{"compound": "Mg₈PGe₂", "space_group": "C2/m", "method": "ML-DFT (r2SCAN)", "product of resistivity and mean free path [×10⁻¹⁶ Ω m²]": 24.4}
{"compound": "Mg₂Sc₃V₉Sn₃Ir₉", "space_group": "I4/mmm", "method": "ML-DFT (r2SCAN)", "product of resistivity and mean free path [×10⁻¹⁶ Ω m²]": 31.2}